Surrogate-model predictions

With ML-estimated r2SCAN+rVV10, we obtain for trigonal La₂O₃(0001) deposited on NaInSe₂(101̄1) a work of separation of 0.61 J/m².
Calculations on Cr₃C₂(001) deposited on MgSe(100) with ML-estimated r2SCAN+rVV10 (remark: this method failed a lab check: work of separation) yield a work of separation of 1.68 J/m².
With ML-estimated r2SCAN+rVV10, we obtain for P63/m Nb3Te4(10-10) on I4/mcm Ir3Si(001) a work of separation of 2.35 J/m².
With ML-estimated r2SCAN+rVV10, we obtain for the Cu(001)–BeO(112̄0) interface (remark: this method failed a lab check: a work of adhesion's change between two substrates) a work of separation of 0.69 J/m².
Calculations on CaHI(001) deposited on MoSe₂(0001) with ML-estimated r2SCAN+rVV10 yield a work of separation of 0.24 J/m².
Calculations on the Be(0001)–CaMoO₄(001) interface with ML-estimated r2SCAN+rVV10 (remark: this method failed a lab check: a work of adhesion's change between two substrates) yield a work of separation of 0.51 J/m².
Calculations on Pm-3m VRh3(110) on C2/m TiO(20-1) with ML-estimated r2SCAN+rVV10 yield a work of separation of 3.59 J/m².
With ML-estimated r2SCAN+rVV10, we obtain for Cr₃Si(100) deposited on Th(111) a work of separation of 3.57 J/m².
With ML-estimated r2SCAN+rVV10, we obtain for TaP(103) deposited on NiSb(101̄0) a work of separation of 1.41 J/m².
With ML-estimated r2SCAN+rVV10, we obtain for I4/mcm Ta2Ni(211) on P-4m2 InGaSb2(100) [zincblende (110)] (remark: this method failed a lab check: work of separation) a work of separation of 2.56 J/m².
With ML-estimated r2SCAN+rVV10, we obtain for WC(101̄1) deposited on ScRh₃(110) a work of separation of 4.99 J/m².
Calculations on LaMg₃(100) deposited on body-centered cubic W(111) with ML-estimated r2SCAN+rVV10 yield a work of separation of 3.17 J/m².
With ML-estimated r2SCAN+rVV10, we obtain for PrHg(111) deposited on Ru(101̄1) a work of separation of 3.44 J/m².
With ML-estimated r2SCAN+rVV10, we obtain for ScS(100) deposited on BaTe(100) (remark: this method failed a lab check: work of separation) a work of separation of 0.35 J/m².
With ML-estimated r2SCAN+rVV10, we obtain for P63/mmc Hf(0001) on P63/mmc CuAlO2(10-10) (remark: this method failed a lab check: work of separation) a work of separation of 2.71 J/m².
With ML-estimated r2SCAN+rVV10, we obtain for Nb₅Ge₃(110) deposited on BaI₂(101) (remark: this method failed a lab check: work of separation) a work of separation of 0.9 J/m².
Calculations on InGaSb₂(001) [zincblende (100)] deposited on BiOCl(001) with ML-estimated r2SCAN+rVV10 yield a work of separation of 0.3 J/m².
With ML-estimated r2SCAN+rVV10, we obtain for Ta(111) deposited on Ru(101̄1) a work of separation of 5.49 J/m².
With ML-estimated r2SCAN+rVV10, we obtain for the La(001)–SrMoO₄(001) interface (remark: this method failed a lab check: a work of adhesion's change between two substrates) a work of separation of 1.36 J/m².
Calculations on YPd₃(100) deposited on ZnF₂(100) with ML-estimated r2SCAN+rVV10 (remark: this method failed a lab check: work of separation) yield a work of separation of 1.71 J/m².
Calculations on NdCd(111) deposited on tetragonal BaTiO₃(100) with ML-estimated r2SCAN+rVV10 (remark: this method failed a lab check: work of separation) yield a work of separation of 2.48 J/m².
Calculations on YCu₅(0001) deposited on PbS(100) with ML-estimated r2SCAN+rVV10 (remark: this method failed a lab check: work of separation) yield a work of separation of 1.87 J/m².
With ML-estimated r2SCAN+rVV10, we obtain for TaGe₂(101̄1) deposited on TaSi₂(101̄1) a work of separation of 4.05 J/m².
Calculations on BAs(110) deposited on ZnO₂H₂(001) with ML-estimated r2SCAN+rVV10 yield a work of separation of 1.79 J/m².